intermetallic OsNi12Sn3 in P4/mmm, tetragonal
functional: ML-r2SCAN
unscreened plasma energy (minimum over polarisation directions): 1.89 eV

Ce2AlSi5Ir2Au6 in Cmcm
functional: ML-r2SCAN
unscreened plasma energy (minimum over polarisation directions): 2.01 eV

intermetallic Ho2AuIn3 in I-4m2, tetragonal
functional: ML-r2SCAN
unscreened plasma energy (minimum over polarisation directions): 2.85 eV

Mg4FeTa3N8 (magnesium iron tantalum nitride) in R-3m, rhombohedral
functional: ML-r2SCAN
unscreened plasma energy (minimum over polarisation directions): 1.92 eV

intermetallic Mg6Pt5Cu in Cmmm, orthorhombic
functional: ML-r2SCAN
unscreened plasma energy (minimum over polarisation directions): 5.74 eV

intermetallic Zr9TiAlZn in Pmma, orthorhombic
functional: ML-r2SCAN
unscreened plasma energy (minimum over polarisation directions): 2.24 eV

FeRuGe2 (iron ruthenium germanide) in Pmma, orthorhombic
functional: ML-r2SCAN
unscreened plasma energy (minimum over polarisation directions): 2.68 eV

intermetallic Y5NiIn4 in P4/mmm, tetragonal
functional: ML-r2SCAN
unscreened plasma energy (minimum over polarisation directions): 2.82 eV

intermetallic Pd2In3Zn4 in C2/m, monoclinic
functional: ML-r2SCAN
unscreened plasma energy (minimum over polarisation directions): 5.35 eV

PdTi4Te8 (palladium titanium telluride) in R3m, rhombohedral
functional: ML-r2SCAN
unscreened plasma energy (minimum over polarisation directions): 1.11 eV

intermetallic SmAuGa3 in I4mm, tetragonal
functional: ML-r2SCAN
unscreened plasma energy (minimum over polarisation directions): 3.60 eV

CrAl3 in P63/mmc
functional: ML-r2SCAN
unscreened plasma energy (minimum over polarisation directions): 2.99 eV

Ca3ZrSi2Ag2 in P4/mmm, tetragonal
functional: ML-r2SCAN
unscreened plasma energy (minimum over polarisation directions): 1.63 eV

LaIrSi (lanthanum iridium silicide) in Pmn21, orthorhombic
functional: ML-r2SCAN
unscreened plasma energy (minimum over polarisation directions): 1.94 eV

WFe2Pt3 in P4/mmm
functional: ML-r2SCAN
unscreened plasma energy (minimum over polarisation directions): 3.31 eV

Sc6BiSn3As2 (scandium bismuth tin arsenide) in C2/m, monoclinic
functional: ML-r2SCAN
unscreened plasma energy (minimum over polarisation directions): 2.50 eV